This document contains no calculations or measurements, only machine-learned estimates of what each named method would give. Some random noise has been added.

The ML-estimated r2SCAN+rVV10 prediction for the relaxed separation energy per unit area of the Cd(0001)/rhenium diboride-structured ReB2(10-10) stack with 1.1e15 sulfur atoms per square centimetre between the layers (remark: this method has passed no lab check, and failed one on pairs that react) is 0.7 J/m².
Question: For As_Ge–Ta_i in Ge, what is the binding energy (positive if they attract) (between neutral defects) in ML-estimated HSE06? Answer: about 0.8 eV.
Within the ML-estimated r²SCAN approximation, the work of separation (relaxed separated slabs minus the joined interface, per unit area, with the impurity on its preferred side) for Cu(001) on ruthenium diboride-structured RuB2(110) with 3.4e14 boron atoms per square centimetre trapped beneath the film (remark: not checked against measurements) takes the value 3.1 J/m².
Next is the vacancy-centred Ga2V cluster in diamond-cubic Ge after capturing the Ag_i defect (remark: all defects neutral), where ML-estimated HSE06 puts the interstitial-to-cluster binding energy at 3.5 eV.
Here the binding energy for the Re_Mo substitutional defect as a nearest neighbour of an empty Mo lattice site in single-layer MoSe2 (remark: all defects neutral) is given by ML-estimated HSE06 as 0.49 eV.
For a system consisting of YB2 (relaxed from COD 1510853) on Si(100) with substitutional tellurium on the Si site at the interface (remark: an idealized interface), the ML-estimated r²SCAN best-site segregation energy is about -2.30 eV.
In this work, the binding energy of the complex (> 0 is attractive) for neutral defects for the (Re_Ge–Al_i) defect complex in zinc-blende Si0.5Ge0.5 (#216, atomically ordered alloy) at the ML-estimated HSE06 level is 2.4 eV.
Applied to the Mn_Zr-v_Si complex in ZrSiO4 (I41/amd), ML-estimated HSE06 gives the binding energy (positive if bound) for neutral pair from neutral constituents as about 3.1 eV.
Q: What is the ML-estimated HSE06 interstitial binding energy (relative to the existing neutral cluster and a distant neutral interstitial, positive if bound) for a single palladium interstitial attached to a cluster of three B substituted next to a vacancy in diamond cubic Si (Fd-3m)? A: about 3.50 eV.
What does ML-estimated r²SCAN give for the solute segregation energy (energy with the dopant at its preferred interface site less that with it in the semiconductor) of a single chromium interstitial at the interface between Li and Si(100) (remark: an idealized interface)? -0.9 eV.
